- amorphous titanium strontium yttrium oxide (Sr/(Ti+Sr+Y) = 0.31, Y/(Ti+Sr+Y) = 0.04): ML-r2SCAN with HSE06's shift (remark: a learned potential made the glass; this method failed a lab check) predicted Tauc band gap 4.39 eV
- amorphous Hf53Si35Sc12 oxynitride with 43% N: ML-r2SCAN with HSE06's shift (remark: a learned potential made the glass; this method failed a lab check) predicted Tauc band gap 3.82 eV
- amorphous Ti38Si34Nb28 oxide: ML-r2SCAN with HSE06's shift (remark: a learned potential made the glass; this method failed a lab check) predicted Tauc band gap 4.34 eV
- amorphous Te80Fe11Lu9 oxide: ML-r2SCAN with HSE06's shift (remark: a learned potential made the glass; this method failed a lab check) predicted Tauc band gap 3.56 eV